A fitted model's guesses

[ML-DFT-HSE06] Ba3Mg9Zn2Si13O40 [P2]: high-frequency relative permittivity = 2.71
[ML-DFT-HSE06] LuMoO4 [P312]: high-frequency relative permittivity = 5.01